Learned estimates of DFT results for possibly hypothetical materials (not first-principles results):

* I6LaLi3 (C2/m, No. 12): ML-HSE estimated electronic band gap 4.03 eV
* BeCdGeO2PbTe2 (P-1, No. 2): ML-HSE estimated electronic band gap 1.06 eV